Estimated by a model fitted to DFT

With surrogate HSE06, we obtain for the O_Si substitutional defect and substitutional Ba on the Si site side by side in zinc-blende SiGe (an ordered alloy) (remark: shallow levels aren't counted) a thermodynamic charge transition level (-1/-2) from the valence band of 0.98 eV.